Compound	Theory	Unrelaxed work of adhesion [J/m^2]
1L-MoSe2 supported on In (101)	ML-r2SCAN+rVV10	0.44
1L-PdS2 supported on NbS2	ML-r2SCAN+rVV10	0.31
1L-PdS2 supported on Os (10-10)	ML-r2SCAN+rVV10	4.22
1L-Bi2Se3 supported on Pd (100)	ML-r2SCAN+rVV10	2.35
1L-MoS2 supported on HfSiS	ML-r2SCAN+rVV10	0.30
monolayer GaSe on PtTe	ML-r2SCAN+rVV10	0.28
monolayer SnSe on PdBi2	ML-r2SCAN+rVV10	0.46
1L-α-In2Se3 (tetrahedral In down) supported on Bi (0001)	ML-r2SCAN+rVV10	0.24
monolayer MoSSe (Se side down) on Ir(111)	ML-r2SCAN+rVV10	1.17
1L-WSe2 supported on ZrSiTe	ML-r2SCAN+rVV10	0.28
1L-HfSe2 supported on Ir (110)	ML-r2SCAN+rVV10	1.63
1L-phosphorene supported on graphite	ML-r2SCAN+rVV10	0.34
1L-InSe supported on Sb (01-12)	ML-r2SCAN+rVV10	0.30
monolayer HfSe2 on Pd(100)	ML-r2SCAN+rVV10	1.36
1L-MoSi2N4 supported on Td-MoTe2	ML-r2SCAN+rVV10	0.27
1L-MoSSe (S side down) supported on Sb (01-12)	ML-r2SCAN+rVV10	0.37
1L-SnO supported on Mo (100)	ML-r2SCAN+rVV10	2.40
1L-α-In2Se3 (octahedral In down) supported on As (01-12)	ML-r2SCAN+rVV10	0.35
1L-SnS supported on Rh (100)	ML-r2SCAN+rVV10	3.02
1L-MoSSe (S side down) supported on Y (0001)	ML-r2SCAN+rVV10	2.52
1L-ZrS3 supported on TaS2	ML-r2SCAN+rVV10	0.28
1L-GaS supported on Pd (110)	ML-r2SCAN+rVV10	1.31
1L-ZrSe2 supported on Ir (110)	ML-r2SCAN+rVV10	1.85
1L-GaTe supported on RhTe2	ML-r2SCAN+rVV10	0.28